Machine-learning estimates, not calculations

| Formula | Symmetry | System | Method | Migration barrier [eV] |
|---|---|---|---|---|
| rutile TiO₂ | - | Y hopping between interstitial positions, q = +3 | estimated hybrid DFT (HSE06) | 1.41 |
| BN | F-43m | Pt migration by the interstitial mechanism, zinc-blende, charge +2 | ML-predicted DFT (r2SCAN) | 2.39 |
| CaF2 | Fm-3m | Mo migration by the vacancy mechanism, fluorite-type, on Ca's site, paired with a vacancy of Ca, charge -2 | surrogate DFT (r2SCAN) | 2.33 |
| zincblende ZnS | - | Zn-vacancy-assisted migration of Zn-site Ti, q = -2 | ML-estimated DFT (r2SCAN) | 1.47 |
| BAs | F-43m | Mn migration by the vacancy mechanism, zinc-blende, on B's site, paired with a vacancy of B, charge +2 | estimated DFT (r2SCAN) | 3.71 |
| ZrO2 | P21/c | Na migration by the interstitial mechanism, monoclinic, charge +1 | ML-hybrid DFT (HSE06) | 2.3 |
| cuprite Cu₂O | - | W hopping between interstitial positions, q = +6 | ML-estimated DFT (r2SCAN) | 1.65 |
| bixbyite In₂O₃ | - | C hopping between interstitial positions, q = -2 | estimated DFT (r2SCAN) | 1.92 |